melt-quenched amorphous In0.63Si0.31B0.06O0.584N0.714 | ML-r²SCAN with HSE06's shift (remark: a learned potential made the glass; this method failed a lab check) | predicted Eg (Tauc): 2.36 eV
amorphous Al54Lu39Ti7 oxide | ML-r²SCAN with HSE06's shift (remark: a learned potential made the glass; this method failed a lab check) | predicted Eg (Tauc): 4.46 eV
melt-quenched amorphous Ti0.74Zr0.13Ga0.1Si0.03O0.78N0.78 | ML-r²SCAN with HSE06's shift (remark: a learned potential made the glass; this method failed a lab check) | predicted Eg (Tauc): 2.94 eV
melt-quenched amorphous Hf16In5Se79 | ML-r²SCAN with HSE06's shift (remark: a learned potential made the glass; this method failed a lab check) | predicted Eg (Tauc): 1.57 eV
melt-quenched amorphous 71SiO2–21.9Y2O3–7.1Al2O3 (mol%) | ML-r²SCAN with HSE06's shift (remark: a learned potential made the glass; this method failed a lab check) | predicted Eg (Tauc): 6.45 eV
amorphous Hf40Sc36Ti24 oxide | ML-r²SCAN with HSE06's shift (remark: a learned potential made the glass; this method failed a lab check) | predicted Eg (Tauc): 4.39 eV
melt-quenched amorphous 86.4SiO2–8.5Na2O–5.1Al2O3 (mol%) | ML-r²SCAN with HSE06's shift (remark: a learned potential made the glass; this method failed a lab check) | predicted Eg (Tauc): 6.85 eV
melt-quenched amorphous Zr0.45Al0.36La0.19O1.255N0.314 | ML-r²SCAN with HSE06's shift (remark: a learned potential made the glass; this method failed a lab check) | predicted Eg (Tauc): 3.91 eV
amorphous Hf53La38Si9 oxide | ML-r²SCAN with HSE06's shift (remark: a learned potential made the glass; this method failed a lab check) | predicted Eg (Tauc): 5.57 eV
non-crystalline hafnium strontium oxynitride (Sr/(Hf+Sr) = 0.25, N/(N+O) = 0.05) | ML-r²SCAN with HSE06's shift (remark: a learned potential made the glass; this method failed a lab check) | predicted Eg (Tauc): 4.71 eV
melt-quenched amorphous 75.8CaO–24.2Al2O3 (mol%) | ML-r²SCAN with HSE06's shift (remark: a learned potential made the glass; this method failed a lab check) | predicted Eg (Tauc): 5.03 eV
melt-quenched amorphous 40Ta2O5–26.7Bi2O3–33.3WO3 (mol%) | ML-r²SCAN with HSE06's shift (remark: a learned potential made the glass; this method failed a lab check) | predicted Eg (Tauc): 4.01 eV
melt-quenched amorphous 75.8SiO2–16.1B2O3–8.1Li2O (mol%) | ML-r²SCAN with HSE06's shift (remark: a learned potential made the glass; this method failed a lab check) | predicted Eg (Tauc): 7.64 eV
melt-quenched amorphous 81.7ZnO–11.8Al2O3–6.5Na2O (mol%) | ML-r²SCAN with HSE06's shift (remark: a learned potential made the glass; this method failed a lab check) | predicted Eg (Tauc): 2.73 eV
melt-quenched amorphous 94.2Al2O3–5.8ZrO2 (mol%) | ML-r²SCAN with HSE06's shift (remark: a learned potential made the glass; this method failed a lab check) | predicted Eg (Tauc): 5.69 eV
amorphous Ni23Te77 | ML-r²SCAN with HSE06's shift (remark: a learned potential made the glass; this method failed a lab check) | predicted Eg (Tauc): 0.91 eV